Task: estimate the ML-r²SCAN result for Ti₆AsBi (space group R3̄m).
Answer: (ρλ)_max (worst transport axis) 28 ×10⁻¹⁶ Ω m²

Q: What does ML-r²SCAN give for CaPdGe₂ (space group Immm)?
A: The (ρλ)_max (worst transport axis) is 48 ×10⁻¹⁶ Ω m².

Q: What does ML-r²SCAN give for La2Pd4GeB3 (space group P-4m2)?
A: The (ρλ)_max (worst transport axis) is 32 ×10⁻¹⁶ Ω m².

Q: What does ML-r²SCAN give for Co₄B₃ (space group Pnma)?
A: The (ρλ)_max (worst transport axis) is 33 ×10⁻¹⁶ Ω m².

Q: What does ML-r²SCAN give for LaAuGa3 (space group I4mm)?
A: The (ρλ)_max (worst transport axis) is 26 ×10⁻¹⁶ Ω m².

Q: What does ML-r²SCAN+rVV10 give for K₄Ag₃Br₁₀ (space group I4/mmm)?
A: The (ρλ)_max (worst transport axis) is 297 ×10⁻¹⁶ Ω m².

Q: What does ML-r²SCAN give for Te₇NiGe₄ (space group Pmc2₁)?
A: The (ρλ)_max (worst transport axis) is 150 ×10⁻¹⁶ Ω m².

Q: What does ML-r²SCAN give for Pd₇IrSb₂ (space group I4/mmm)?
A: The (ρλ)_max (worst transport axis) is 20 ×10⁻¹⁶ Ω m².

Task: estimate the ML-r²SCAN result for Nb₄CuBi₂ (space group I4/mcm).
Answer: (ρλ)_max (worst transport axis) 38 ×10⁻¹⁶ Ω m²

Task: estimate the ML-r²SCAN result for Mn₂NiGe (space group P2₁/m).
Answer: (ρλ)_max (worst transport axis) 28 ×10⁻¹⁶ Ω m²

Q: What does ML-r²SCAN give for YZn₆W₃Au₃ (space group I4/m)?
A: The (ρλ)_max (worst transport axis) is 31 ×10⁻¹⁶ Ω m².

Task: estimate the ML-r²SCAN result for LaMgPt₆Rh₂Au (space group I4̄m2).
Answer: (ρλ)_max (worst transport axis) 25 ×10⁻¹⁶ Ω m²

Q: What does ML-r²SCAN give for Ca2SiIrRh (space group R-3m)?
A: The (ρλ)_max (worst transport axis) is 39 ×10⁻¹⁶ Ω m².

Task: estimate the ML-r²SCAN result for VRhPdAu (space group Pmmm).
Answer: (ρλ)_max (worst transport axis) 15 ×10⁻¹⁶ Ω m²

Task: estimate the ML-r²SCAN result for Zr₂Cu₂Zn₁₅ (space group R3̄m).
Answer: (ρλ)_max (worst transport axis) 20 ×10⁻¹⁶ Ω m²

Q: What does ML-r²SCAN give for Al2SbSe (space group R3m)?
A: The (ρλ)_max (worst transport axis) is 93 ×10⁻¹⁶ Ω m².

Task: estimate the ML-r²SCAN result for Cr₃Pd₃GeAs₂ (space group P6̄2m).
Answer: (ρλ)_max (worst transport axis) 32 ×10⁻¹⁶ Ω m²

Q: What does ML-r²SCAN give for MoPt₂Cr (space group P4/mmm)?
A: The (ρλ)_max (worst transport axis) is 14 ×10⁻¹⁶ Ω m².

Task: estimate the ML-r²SCAN+rVV10 result for ordered K₁.₅Rb₁₀.₅GeBi₇ (space group C2/c).
Answer: (ρλ)_max (worst transport axis) 601 ×10⁻¹⁶ Ω m²

Q: What does ML-r²SCAN give for Y₃Cu₂Ti₂N₃ (space group I4/mmm)?
A: The (ρλ)_max (worst transport axis) is 52 ×10⁻¹⁶ Ω m².

Task: estimate the ML-r²SCAN result for Y2MgCu3SbIr3 (space group I-4m2).
Answer: (ρλ)_max (worst transport axis) 22 ×10⁻¹⁶ Ω m²

Task: estimate the ML-r²SCAN result for BaCu₅AgP₂ (space group P4/mmm).
Answer: (ρλ)_max (worst transport axis) 29 ×10⁻¹⁶ Ω m²

Task: estimate the ML-r²SCAN result for Ca₄Zn₂AuSi (space group R3̄m).
Answer: (ρλ)_max (worst transport axis) 20 ×10⁻¹⁶ Ω m²

Q: What does ML-r²SCAN give for La₂PtS (space group Cmcm)?
A: The (ρλ)_max (worst transport axis) is 55 ×10⁻¹⁶ Ω m².